Estimates, from a fitted model

# ML-estimated average volume per atom [Å³]; ML-estimated formation enthalpy [eV/atom]; ML-estimated Debye temperature θ_D [kelvin]
lithium nickel fluoride LiNiF₃ [Pnma] 10.01 -2.61 520
Ca₂TbSbO₆ [P2₁/c] 13.17 -3.04 510
VSb₀.₁As₀.₉O₅ 12.72 -1.86 440
Ag2CdGeTe4 31.0 -0.19 160
Sr-Tb compound Sr₀.₀₆Tb₀.₉₄ 32.8 -0.03 160
FeIr2Se4 18.68 -0.36 230
terbium manganese molybdenum oxide Tb₂MnMoO₆ 12.22 -2.96 430
NaB₆S₄I₆O₈ 22.9 -1.36 190
ErP0.9N0.1 21.5 -1.68 340
SrZnSb₂HF₁₃ 13.88 -2.65 260
ytterbium yttrium germanide Yb₂Y₃Ge₂ 26.6 -0.73 240
europium digermanide (EuGe₂) 23.3 -0.62 240
Pr-Mn-Cd compound PrMnCd [P6̄2m] 23.6 -0.24 200
tantalum cerium carbide TaCe₄C₄ 17.97 -0.56 300
manganese nitride Mn₃N 10.94 -0.31 480
Nb₂LiPSe₁₀ 24.8 -0.61 190